Estimates, from a fitted model

We study NaNdAl4Se8, whose ML-estimated fundamental band gap is 2.52 eV.

We study LiY(SeO3)2, whose ML-estimated fundamental band gap is 5.23 eV.

We study H0.6Li2.4PO4, whose ML-estimated fundamental band gap is 7.79 eV.

We study Ba6Os2ON6, whose ML-estimated fundamental band gap is 1.00 eV.

We study Li0.3Na0.7AsSe2, whose ML-estimated fundamental band gap is 1.65 eV.

We study LaP0.27As0.73O4, whose ML-estimated fundamental band gap is 6.56 eV.

We study Li3PS2O2, whose ML-estimated fundamental band gap is 4.75 eV.

We study La0.9Gd0.1H3, whose ML-estimated fundamental band gap is 2.14 eV.

We study CaHgTiSe4, whose ML-estimated fundamental band gap is 1.71 eV.

We study CeBe3P3, whose ML-estimated fundamental band gap is 0.69 eV.

We study Tl2SnAs0.5P1.5S6, whose ML-estimated fundamental band gap is 1.28 eV.

We study Si0.98B0.02, whose ML-estimated fundamental band gap is 1.06 eV.